Provenance: each value below was estimated by a machine-learned model emulating the named method, and none was calculated or measured. Some random noise has been added.

Estimated segregation energy per dopant atom for substitutional S where TaGe2 meets Si(001) (remark: an idealized interface) (surrogate r2SCAN): -1.8 eV.
Result for the Mn_i defect at the interface between VGe2 (CrSi2 type) and Si(111) (remark: an idealized interface), surrogate r2SCAN level, interface segregation energy (lowest-energy interface site minus semiconductor bulk site): -2.20 eV.
Question: For a single C atom replacing Ge in the interfacial region of ZrGe/Ge(111) (remark: an idealized interface), what is the segregation energy (minimum dopant energy over interface sites minus its energy within the semiconductor) in surrogate r2SCAN? Answer: about -1.5 eV.
Surrogate r2SCAN | a substitutional Se atom at the interface that SiGe(110) forms with Au5Sn (remark: an idealized interface) | solute segregation energy (energy with the dopant at its preferred interface site less that with it in the semiconductor) | -2.5 eV
The surrogate r2SCAN result for the solute segregation energy (energy with the dopant at its preferred interface site less that with it in the semiconductor) of H at an interstitial site at an interface site in the Nb3Pt/Si(001) stack (remark: an idealized interface) is -1.7 eV.
At the surrogate r2SCAN level, the segregation energy per dopant atom for the Au_i defect sitting between the Cr3Si film and the Si(001) surface (remark: an idealized interface) is -2.1 eV.
For interstitial Sc at the junction of Mo and Ge(111) (remark: an idealized interface), the dopant segregation energy at the surrogate r2SCAN level of theory is -3.4 eV.
What does surrogate r2SCAN give for the dopant segregation energy (positive if the dopant prefers the semiconductor interior to every interface site) of one Fe atom in an interstitial position at the junction of Ca and SiGe(110) (remark: an idealized interface)? -1.31 eV.
Note that the surrogate r2SCAN dopant segregation energy (positive if the dopant prefers the semiconductor interior to every interface site) for the Hf5Ga3/SiGe(110) interface with an extra Mn atom between lattice sites (remark: an idealized interface) is -4.1 eV.
The surrogate r2SCAN value of the dopant segregation energy (best interface site relative to the semiconductor interior, negative if the interface is preferred) for B on a host lattice site at the boundary between SiGe(001) and a film of amorphous HfO1.22N0.52 (remark: an idealized interface; a learned potential made the glass) is about -0.7 eV.
The entry for As occupying one Si site at the SiGe(001) face beneath a layer of amorphous Dy2O3 (remark: an idealized interface; a learned potential made the glass) records the surrogate r2SCAN best-site segregation energy (interface minus semiconductor interior) as -0.8 eV.
Note that the surrogate r2SCAN dopant segregation energy for the Er/Si(110) heterointerface hosting Se at a site normally held by Si (remark: an idealized interface) is -2.4 eV.
